These calculated values have been blurred a little, so none is exact

formula  symmetry  case  method  remark  result
cubic indium phosphide InP  F-43m, #216  migration of the Mg_In–V_In pair, zinc-blende, charge state -4  approximate r2SCAN  The guest and the vacancy have formal charges of one sign, so they may repel, and be kept together only by the definition; In r2SCAN a form with the empty site further from the guest, or the host further rearranged, lies up to 0.2 eV below the lowest compact form  migration energy (Em) for three-dimensional transport 1.91 eV
cubic scandium oxide Sc2O3  Ia-3, #206  Ni_i diffusion, bixbyite, charge state 0  approximate r2SCAN  -  migration energy (Em) for three-dimensional transport 1.2 eV
tetragonal indium gallium arsenide InGaAs2  P-4m2, #115  Sn_i diffusion, ordered zinc-blende, charge state +2  approximate r2SCAN  In r2SCAN a form with the displaced host atom further from the guest, or the host further rearranged, lies up to 0.1 eV below the lowest compact form  migration barrier within the (0 0 1) plane 1.01 eV
BN  P63/mmc  F migration by the interstitial mechanism, hexagonal, charge -1  approximate HSE06  -  migration barrier within the (0 0 1) plane 0.55 eV
Si  Fd-3m  S migration by the vacancy mechanism, diamond-cubic, on Si's site, paired with a vacancy of Si, charge 0  approximate HSE06  By r2SCAN's final energies the form with 2 unpaired electrons is 0.03 eV lower, but its own barrier failed a test; By HSE06's final energies the form with 2 unpaired electrons is 0.12 eV lower, but its own barrier failed a test  migration energy (Em) for three-dimensional transport 1.62 eV
cubic nickel silicide NiSi2  Fm-3m, #225  migration of the Pd_Ni–V_Ni pair, fluorite-type  approximate r2SCAN  In r2SCAN the search met a form with two or more host atoms on other elements' sites, 2.0 eV under the path's top  migration energy (Em) for three-dimensional transport 3.03 eV
La2O3  P-3m1  Mn migration by the interstitial mechanism, hexagonal, charge +2, unpaired electrons: 5  approximate r2SCAN  The lowest form's or the saddle's largest moves, in the smaller cell and then in HSE06, add up to over 0.8 Å, so HSE06's value is less sure  migration barrier within the (0 0 1) plane 0.48 eV
cubic zinc telluride ZnTe  F-43m, #216  migration of the Ga_Zn–V_Zn pair, zinc-blende, charge state -1  approximate r2SCAN  -  migration energy (Em) for three-dimensional transport 1.44 eV
hexagonal SiC  P63mc, #186  migration of the B_C–V_C pair, 4H, charge state +1  approximate r2SCAN  -  migration barrier within the (0 0 1) plane 5.33 eV
hexagonal beryllium oxide BeO  P63mc, #186  Cr_i diffusion, wurtzite, charge state +3, unpaired electrons: 3  approximate r2SCAN  -  migration barrier within the (0 0 1) plane 1.66 eV
hexagonal zinc oxide ZnO  P63mc, #186  Ge_i diffusion, wurtzite, charge state +4  approximate r2SCAN  In r2SCAN a form with the displaced host atom further from the guest, or the host further rearranged, lies up to 0.5 eV below the lowest compact form  migration barrier within the (0 0 1) plane 1.7 eV
orthorhombic yttrium fluoride YF3  Pnma, #62  Sn_i diffusion, orthorhombic, charge state +4  approximate r2SCAN  -  migration energy barrier along the [0 1 0] direction 1.45 eV
cubic aluminum arsenide AlAs  F-43m, #216  migration of the P_As–V_As pair, zinc-blende, charge state -1  approximate HSE06  -  migration energy (Em) for three-dimensional transport 2.84 eV
monoclinic hafnium oxide HfO2  P21/c, #14  migration of the Zr_Hf–V_Hf pair, monoclinic, charge state -4  approximate HSE06  -  migration energy barrier along the [0 0 1] direction 3.33 eV
cubic titanium carbide TiC  Fm-3m, #225  migration of the Nb_Ti–V_Ti pair, rock-salt  approximate r2SCAN  The search reached its limit of time before it had tried every likely hop, so a lower path is likelier than usual; The C atoms round a vacancy of Ti can bond to each other in many ways, of which a search meets only some  migration energy (Em) for three-dimensional transport 7.2 eV
tetragonal tin oxide SnO2  P42/mnm, #136  migration of the Cl_O–V_O pair, rutile, charge state +3  approximate HSE06  -  migration energy (Em) for three-dimensional transport 2.21 eV